- antifluorite sodium oxide (111) deposited on normal spinel magnesium indium sulfide (100): ML-r2SCAN+rVV10 shortest distance across 2.15 Å